Calculated results with some random noise added

Calculations on a H interstitial defect complexed with an O-on-N substitution in AlN with approximate HSE yield a complex binding energy for O_N⁺¹ + H_i⁻¹ -> (O_N-H_i)⁰ (positive = bound) of 1.13 eV.
Calculations on a Te substitutional complexed with a Pt substitutional in Si with approximate HSE yield a complex binding energy for Pt_Si⁻¹ + Te_Si⁺¹ -> (Pt_Si-Te_Si)⁰ (positive = bound) of 1.78 eV.